Formula; Space group; Method; Formation energy from the elements [eV per atom]
CuTh₂Sr₂Ge₃; Pm; ML-r2SCAN+rVV10; -0.66
SrMg6Al6Ti2O20; R-3; ML-r2SCAN+U; -3.24
Zn15BeSnSi15As24P8; P1; ML-r2SCANh; -0.31
Au₈Ca₃; Immm; ML-MS2; -0.60
Sn₇AlCsN₂; P2₁/m; ML-DFT-HSE06; -0.15
MgSnSe2; R3m; ML-DFT-HSE06; -0.86
Na8Ca4Ge4Te9Se3S4; P-1; ML-r2SCANh; -1.15
Pt₂IrHf₃Li₆O₁₅; I4̄m2; ML-DFT-r2SCAN; -2.23